Approximate values: calculated results with some random noise added.

The approximate r²SCAN+rVV10 result for the interface separation energy of Pm-3m BaMoO3(110) on C2/m Ga2O3(100) (remark: this method failed a lab check: work of separation) is 1.17 J m-2.
With the approximate r2SCAN functional, the conduction band discontinuity ΔEc (positive if higher in Ge) for the Ge/Si(001) heterojunction works out to about 0.4 eV.
Based on approximate r²SCAN (VASP, relaxed), the ΔΦBn for sample 7 of the a-Ti0.50(Si,Ge)0.50/Si0.5Ge0.5 contact stack with Ga in place of Ge in the film (site 10, coordination shell of 3 Ti, 1 Ge and 3 Si) is estimated at about 0.09 eV.
The metastable transition level ε(0/1+) measured down from the CBM obtained with approximate HSE06 for H_i–Si_Hf in HZO (Pc, monoclinic, an ordered alloy) is 1.08 eV.
